Estimated by a model fitted to DFT

TaN (P-6m2), K migration by the vacancy mechanism, WC-type, on N's site, paired with a vacancy of N by surrogate r2SCAN meta-GGA → migration barrier 4.57 eV
gallium arsenide (GaAs) (F-43m), migration of the tungsten interstitial, zinc-blende, charge state +2 by ML-predicted r2SCAN meta-GGA → migration barrier 1.4 eV
HfZrO4 (Pc), Si migration by the interstitial mechanism, ordered ferroelectric, charge +2 by estimated r2SCAN meta-GGA → migration barrier 1.54 eV
zirconium dioxide (ZrO2) (P21/c), migration of the iron interstitial, monoclinic, charge state +1 by surrogate HSE06 hybrid DFT → migration barrier 2.7 eV
SiC (P63mc), Re migration by the vacancy mechanism, 4H, on Si's site, paired with a vacancy of Si, charge +2 by ML-estimated r2SCAN meta-GGA → migration barrier 5.16 eV
zinc selenide (ZnSe) (F-43m), migration of the Mn_Zn–v_Zn pair, zinc-blende, charge state -1 by ML-r2SCAN meta-GGA → migration barrier 1.43 eV
NiSi (Pnma), W migration by the vacancy mechanism, orthorhombic, on Si's site, paired with a vacancy of Si by ML-r2SCAN meta-GGA → migration barrier 1.91 eV
cadmium telluride (CdTe) (F-43m), migration of the Ti_Cd–v_Cd pair, zinc-blende, charge state -3 by ML-estimated HSE06 hybrid DFT → migration barrier 1.39 eV
copper(I) oxide (Cu2O) (Pn-3m), migration of the arsenic interstitial, cuprite, charge state +5 by ML-HSE06 hybrid DFT → migration barrier 1.33 eV
BeO (P63mc), Cr migration by the interstitial mechanism, wurtzite, charge +3 by estimated r2SCAN meta-GGA → migration barrier 2.06 eV
GaSb (F-43m), P migration by the interstitial mechanism, zinc-blende, charge -1 by estimated HSE06 hybrid DFT → migration barrier 0.89 eV
tin dioxide (SnO2) (P42/mnm), migration of the molybdenum interstitial, rutile, charge state +6 by ML-estimated HSE06 hybrid DFT → migration barrier 1.33 eV
zinc sulphide (ZnS) (F-43m), migration of the Ti_Zn–v_Zn pair, zinc-blende, charge state -2 by ML-predicted r2SCAN meta-GGA → migration barrier 1.51 eV
cobalt disilicide (CoSi2) (Fm-3m), migration of the Ca_Si–v_Si pair, fluorite-type by surrogate r2SCAN meta-GGA → migration barrier 2.3 eV
BAs (F-43m), Ge migration by the interstitial mechanism, zinc-blende, charge +2 by ML-predicted r2SCAN meta-GGA → migration barrier 1.97 eV
GaP (F-43m), S migration by the interstitial mechanism, zinc-blende, charge +1 by ML-r2SCAN meta-GGA → migration barrier 1.26 eV